Machine-learning estimates, not calculations

When β-Ta₂N(101̄0) deposited on trigonal Ti₃O(101̄0) is calculated with estimated r2SCAN+rVV10, the W_sep is 5.83 J/m^2. When monoclinic BiVO₄(111̄) deposited on rhombohedral MgCN₂(011̄2) is calculated with estimated r2SCAN+rVV10, the W_sep is 0.5 J/m^2.